The ML-estimated band gap of Cs3Sb0.8Ru1.2I9 is 1.15 eV.
It is well established that the ML-estimated band gap of Tl2Cd3Se4 is 1.78 electron-volts.
Re: ML-estimated energy gap of Ba0.1Cu1.9O
It's 3.47 eV.
pretty sure the ML-estimated bandgap of Cd5Te8Au is 0.71 eV